Estimates, from a fitted model

Columns: ML-estimated band gap energy [electron volts]; ML-estimated mean atomic volume [Å³]; ML-estimated formation enthalpy [eV/at.]; ML-estimated high-frequency dielectric constant; ML-estimated Young modulus [GPa]
P-1 VZn2GaO6: 2.93 11.58 -2.1 4.0 120
Na<sub>0.4</sub>Ag<sub>0.6</sub>I (sodium silver iodide): 2.90 32.3 -0.77 4.3 18
ZnO<sub>0.67</sub>S<sub>0.33</sub>: 2.86 14.33 -1.5 4.3 110
KTl<sub>0.2</sub>Cu<sub>3.8</sub>AsS<sub>4</sub>: 1.96 20.0 -0.43 6.9 47
Sn<sub>0.13</sub>Ge<sub>0.87</sub>Se: 1.05 24.0 -0.30 15 41
P2<sub>1</sub>/c Ta<sub>0.35</sub>Pt<sub>0.5</sub>N<sub>0.65</sub>O<sub>1.5</sub>: 1.94 13.31 -1.2 5.7 100
Zn<sub>2</sub>Si (zinc silicide): 0.90 17.36 -0.06 16 130
Ba<sub>0.93</sub>Y<sub>0.07</sub>TiO<sub>3</sub> (barium yttrium titanium oxide): 3.25 12.86 -3.5 5.3 190
Ca<sub>0.9</sub>Cu<sub>0.1</sub>Ta<sub>2</sub>O<sub>6</sub> (calcium copper tantalum oxide): 3.46 12.24 -3.2 4.5 200
Tm0.14Sc0.86V2BiO8: 2.55 13.28 -2.5 5.0 110
K2La2Sb2Se9: 1.48 29.3 -1.2 7.6 35
Sb<sub>2</sub>O<sub>2</sub>S: 2.45 18.80 -1.1 6.9 49
Ba<sub>2</sub>GeTe<sub>2</sub>S<sub>2</sub>: 1.71 31.7 -1.5 5.9 37
NbCu3Se0.83S3.17: 2.42 20.7 -0.69 5.9 66
P2<sub>1</sub>3 LiBrO<sub>3</sub>: 5.69 13.33 -0.73 3.0 48
Ge<sub>0.52</sub>Sn<sub>0.48</sub>S: 1.37 22.6 -0.46 11 49
Nd₃LuP₂Se₉: 1.42 24.6 -1.5 9 70
Y<sub>5</sub>Ga<sub>6</sub>Si<sub>2</sub>Bi<sub>3</sub>O<sub>25</sub>: 3.83 12.72 -2.7 3.9 140
Eu<sub>2</sub>SiTe<sub>4</sub>: 1.26 33.6 -1.2 8 38
Ga<sub>1.04</sub>Cu<sub>0.96</sub>Se<sub>2.01</sub> (gallium copper selenide): 1.64 21.8 -0.58 7.7 78
Rb<sub>9</sub>DySe<sub>6</sub> (rubidium dysprosium selenide): 2.44 39.1 -1.4 3.5 21
Ni<sub>5</sub>P<sub>2</sub>O<sub>12</sub>: 1.53 10.21 -1.6 5.0 150
HgICl: 3.11 34.1 -0.53 4.6 16
NaPrO<sub>2</sub> (sodium praseodymium oxide): 4.55 15.32 -2.9 3.6 120